crystal & symmetry & functional & interband ε2 (5 eV) \\
\hline
YAlSiPtO & P1 & ML-r2SCAN & 6.60 \\